Learned estimates of DFT results for materials that may not exist (not simulated directly)

tetragonal SrMoO4(001) with a cubic ScPd3(100) overlayer | ML-r²SCAN+rVV10 with HSE06 band edges (remark: this method failed a lab check) | electron barrier height: 0.61 eV